These calculated values have been blurred a little, so none is exact

{"formula": "rhombohedral alumina", "sg": "R-3c, no. 167", "case": "Zn interstitial migration, corundum, q = +2", "xc": "approximate r2SCAN meta-GGA", "energy barrier for three-dimensional migration [eV]": 2.09}
{"formula": "wurtzite aluminum nitride", "sg": "P6_3mc, no. 186", "case": "complex formed by a substitutional B impurity at the Al site and a substitutional Mg impurity at the Al site (B(Al)–Mg(Al))", "xc": "approximate HSE06 hybrid DFT", "pairing energy for (B(Al)–Mg(Al))⁻ formed from B(Al)⁰ + Mg(Al)⁻ (energy released on pairing) [eV]": -0.32}
{"formula": "4H-silicon carbide", "case": "complex formed by a substitutional N impurity at the C site and N in an interstitial position (N(C)–N(i))", "xc": "approximate HSE06 hybrid DFT", "remark": "N_i can rearrange into a lower defect", "pairing energy for Fermi energy at the valence band edge (energy released on pairing) [eV]": -0.52}
{"formula": "HfO2", "sg": "P21/c", "case": "Mn migration by the interstitial mechanism, monoclinic, charge +3, unpaired electrons: 4", "xc": "approximate r2SCAN meta-GGA", "Em in the (1 0 0) plane [eV]": 2.89}
{"formula": "zinc-blende AlAs", "sg": "F-43m", "case": "Be on Al's site next to a vacancy of Al", "xc": "approximate HSE06 hybrid DFT", "remark": "the host may rearrange around Be_Al–v_Al(0); Be_Al–v_Al can rearrange into a lower defect; v_Al can rearrange into a lower defect", "pairing energy for neutral pair from neutral constituents (energy released on pairing) [eV]": 0.68}
{"formula": "wurtzite gallium nitride", "sg": "P6_3mc, no. 186", "case": "complex formed by a substitutional Be impurity at the Ga site and a substitutional Zn impurity at the Ga site (Be(Ga)–Zn(Ga))", "xc": "approximate HSE06 hybrid DFT", "pairing energy for (Be(Ga)–Zn(Ga))⁻ formed from Be(Ga)⁰ + Zn(Ga)⁻ (energy released on pairing) [eV]": 0.24}
{"formula": "hexagonal boron nitride", "sg": "P6_3/mmc, no. 194", "case": "migration of the S(N)–V(N) pair, hexagonal, q = +2", "xc": "approximate r2SCAN meta-GGA", "remark": "The guest and the vacancy have formal charges of one sign, so they may repel, and be kept together only by the definition; At the highest saddle the closed shell isn't the lowest electronic state", "energy barrier for three-dimensional migration [eV]": 5.17}
{"formula": "monoclinic gallium oxide", "case": "complex formed by a substitutional C impurity at the O site and a substitutional Ca impurity at the Ga site (C(O)–Ca(Ga))", "xc": "approximate HSE06 hybrid DFT", "remark": "the host may rearrange around C_O–Ca_Ga(+1)", "E(+/0) - E_VBM [eV]": 2.96}
{"formula": "Si2N2O", "sg": "Cmc21", "case": "O on N's site next to O on N's site", "xc": "approximate HSE06 hybrid DFT", "remark": "the host may rearrange around O_N–O_N(0); the host may rearrange around O_N–O_N(-1)", "E(0/−) - E_VBM [eV]": 5.23}
{"formula": "monoclinic zirconia", "sg": "P2_1/c, no. 14", "case": "complex formed by a substitutional Al impurity at the Zr site and a substitutional Ca impurity at the Zr site (Al(Zr)–Ca(Zr))", "xc": "approximate HSE06 hybrid DFT", "remark": "the host may rearrange around Al_Zr–Ca_Zr(-1); the host may rearrange around Ca_Zr(0)", "pairing energy for (Al(Zr)–Ca(Zr))⁻ formed from Al(Zr)⁻ + Ca(Zr)⁰ (energy released on pairing) [eV]": 1.39}
{"formula": "cubic Y2O3", "sg": "Ia-3", "case": "F on O's site next to a vacancy of O", "xc": "approximate HSE06 hybrid DFT", "pairing energy for (F(O)–V(O))³⁺ formed from F(O)⁺ + V(O)²⁺ (energy released on pairing) [eV]": -0.47}
{"formula": "HfZrO4", "sg": "Pc", "case": "C on O's site next to F on O's site, an ordered alloy", "xc": "approximate HSE06 hybrid DFT", "remark": "the host may rearrange around C_O–F_O(+5)", "E(5+/3+) - E_VBM [eV]": 3}
{"formula": "hexagonal beryllium oxide", "sg": "P6_3mc, no. 186", "case": "migration of the Ti(Be)–V(Be) pair, wurtzite, q = 0", "xc": "approximate HSE06 hybrid DFT", "Em in the (0 0 1) plane [eV]": 2.16}
{"formula": "cubic magnesium oxide", "sg": "Fm-3m, no. 225", "case": "complex formed by a substitutional Al impurity at the Mg site and a substitutional N impurity at the O site (Al(Mg)–N(O))", "xc": "approximate HSE06 hybrid DFT", "pairing energy for (Al(Mg)–N(O))⁰ formed from Al(Mg)⁺ + N(O)⁻ (energy released on pairing) [eV]": 1.22}
{"formula": "cubic zinc selenide", "sg": "F-43m, no. 216", "case": "migration of the S(Se)–V(Se) pair, zinc-blende, q = 0", "xc": "approximate r2SCAN meta-GGA", "energy barrier for three-dimensional migration [eV]": 2.66}
{"formula": "germanium-I", "case": "B–vacancy pair (B(Ge)–V(Ge))", "xc": "approximate HSE06 hybrid DFT", "pairing energy for (B(Ge)–V(Ge))⁻ formed from B(Ge)⁻ + V(Ge)⁰ (energy released on pairing) [eV]": -0.33}